Rough figures, taken from calculations and perturbed at random

approximate HSE06 predicts that C on O's site next to interstitial Li in monoclinic HfO2 in P21/c has an acceptor level (0/−) above E$_{v}$ of 2.75 eV.

approximate HSE06 gives a defect pair of an Al vacancy and Si on the Al site in AlN (aluminum nitride) a double acceptor level (−/2−) above E$_{v}$ of 2.18 eV.

approximate HSE06 predicts that a defect pair of Si on the B site and Mg on the B site in h-boron nitride in No. 194 (remark: the host may rearrange around Mg_B–Si_B(-1)) has an acceptor level (0/−) above E$_{v}$ of 4.52 eV.

approximate HSE06 gives interstitial O next to interstitial O in HfZrO4 in Pc (an ordered alloy) (remark: O_i–O_i(-4) may not be converged) a transition level (0/4−) above E$_{v}$ of 2.68 eV.